W₆SiC₃ [P2₁/m]; ML-r2SCAN, quasi-harmonic to first order; mean linear thermal expansion coefficient at 300 K from r2SCAN: 5.5 10⁻⁶/K
Ti4N5 [P-1]; ML-DFT-r2SCAN; average linear thermal expansivity at T = 300 K: 8.0 10⁻⁶/K
Ba₄Zr₇Ge₄Se₁₆O₁₀ [P1̄]; ML-DFT-r2SCAN; average linear thermal expansivity at T = 300 K: 10.9 10⁻⁶/K
NiTiO₃ (nickel titanate) [R3̄]; ML-r2SCAN, quasi-harmonic to first order; mean linear thermal expansion coefficient at 300 K from r2SCAN: 7.5 10⁻⁶/K
ZnCO₂ [P2₁]; ML-r2SCAN, quasi-harmonic to first order; mean linear thermal expansion coefficient at 300 K from r2SCAN: 11.4 10⁻⁶/K
Ta₃CuOs₃Pt₂ [Pnma]; ML-r2SCAN, quasi-harmonic to first order; mean linear thermal expansion coefficient at 300 K from r2SCAN: 6.8 10⁻⁶/K
Ge₉Te₄Pd₆Pt [P4/mmm]; ML-DFT-r2SCAN; average linear thermal expansivity at T = 300 K: 12.6 10⁻⁶/K
TaTiCo₄Ru₂ [R3]; ML-r2SCAN, quasi-harmonic to first order; mean linear thermal expansion coefficient at 300 K from r2SCAN: 8.4 10⁻⁶/K